Predictions of a model fitted to DFT

When calcium fluoroberyllate [I4_1/a] is calculated with ML-HSE06 hybrid DFT, the estimated energy band gap is 10.22 eV. When CuCdZnTe3 [P-62c] is calculated with ML-HSE06 hybrid DFT, the estimated energy band gap is 0.00 eV. We ran ML-HSE06 hybrid DFT on Ba2AlF7 [C2/c] and found that its estimated energy band gap is 8.99 eV. We ran ML-HSE06 hybrid DFT on Cr10C7S12 [P1] and found that its estimated energy band gap is 0.22 eV.